Estimates for ideal, clean interfaces

{"formula": "I-43d Y2C3(100) on Fm-3m NaBr(100)", "xc": "estimated r2SCAN+rVV10", "remark": "this method failed a lab check: work of separation", "work of separation per unit area [J m-2]": 0.54}
{"formula": "AlAs(110) with a FeAs2(010) overlayer", "xc": "estimated r2SCAN+rVV10", "work of separation per unit area [J m-2]": 0.82}
{"formula": "P4/mmm SrNb4O6(001) on I-42m Cu2HgSiTe4(001)", "xc": "estimated r2SCAN+rVV10", "remark": "this method failed a lab check: work of separation", "work of separation per unit area [J m-2]": 1.08}
{"formula": "KI(100) with a Cu15Si4(100) overlayer", "xc": "estimated r2SCAN+rVV10", "remark": "this method failed a lab check: work of separation", "work of separation per unit area [J m-2]": 0.52}